Rough figures, taken from calculations and perturbed at random

monoclinic HfO2 in P21/c, In on Hf's site next to Sn on Hf's site
functional: approximate HSE06
binding energy Eb (isolated defects minus complex) for In_Hf (q = 0) + Sn_Hf (q = 0) → (In_Hf-Sn_Hf) (q = 0): -0.18 eV

bixbyite indium oxide, Ga–O complex (Ga_In–O_i)
functional: approximate HSE06
binding energy Eb (isolated defects minus complex) for Ga_In (q = 0) + O_i (q = +2) → (Ga_In-O_i) (q = +2): 0.22 eV

baddeleyite (zirconia), vacancy–vacancy complex (VO–VO)
functional: approximate HSE06
binding energy Eb (isolated defects minus complex) for EF at the CBM: 0.38 eV

α-SnO in P4/nmm, K on Sn's site next to N on O's site
functional: approximate HSE06
binding energy Eb (isolated defects minus complex) for K_Sn (q = -1) + N_O (q = -1) → (K_Sn-N_O) (q = -2): -0.44 eV

rutile tin dioxide in P42/mnm, Zn–Zn complex (ZnSn–ZnSn)
functional: approximate HSE06
binding energy Eb (isolated defects minus complex) for Zn_Sn (q = -2) + Zn_Sn (q = -1) → (Zn_Sn-Zn_Sn) (q = -3): -0.1 eV

alpha-alumina, Mg–Zr complex (MgAl–ZrAl)
functional: approximate HSE06
binding energy Eb (isolated defects minus complex) for neutral pair from neutral constituents: 5.35 eV

rhombohedral perovskite lanthanum aluminate, Ca–Hf complex (CaLa–HfAl)
functional: approximate HSE06
binding energy Eb (isolated defects minus complex) for neutral pair from neutral constituents: 5.45 eV

diamond cubic Si in Fd-3m, In on Si's site next to interstitial Fe
functional: approximate HSE06
binding energy Eb (isolated defects minus complex) for neutral pair from neutral constituents: 1.33 eV

α-quartz germanium dioxide, Hf–vacancy complex (HfGe–VGe)
functional: approximate HSE06
remark: Hf_Ge–v_Ge(-4) may not be converged; v_Ge(-4) may not be converged; v_Ge can rearrange into a lower defect
binding energy Eb (isolated defects minus complex) for Hf_Ge (q = 0) + Va_Ge (q = -4) → (Hf_Ge-Va_Ge) (q = -4): 1.29 eV

β-gallium oxide in C2/m, S–vacancy complex (SO–VO)
functional: approximate HSE06
binding energy Eb (isolated defects minus complex) for S_O (q = 0) + Va_O (q = 0) → (S_O-Va_O) (q = 0): 0.55 eV

wurtzite GaN in P63mc, Mn on Ga's site next to a vacancy of N
functional: approximate HSE06
binding energy Eb (isolated defects minus complex) for Mn_Ga (q = +1) + Va_N (q = +1) → (Mn_Ga-Va_N) (q = +2): 0.28 eV

α-quartz silica in P3221, C–S complex (CSi–SO)
functional: approximate HSE06
remark: C_Si–S_O can rearrange into a lower defect
binding energy Eb (isolated defects minus complex) for neutral pair from neutral constituents: -0.04 eV